ML-r2SCAN predicts that HfAu<sub>6</sub>Ga [No. 12] has an interband contribution to ε<sub>2</sub> at 1.25 eV of 46.3.
ML-r2SCAN gives Y<sub>2</sub>Co<sub>5</sub>Cu<sub>3</sub>W<sub>2</sub> [No. 9] an interband contribution to ε<sub>2</sub> at 1.25 eV of 36.9.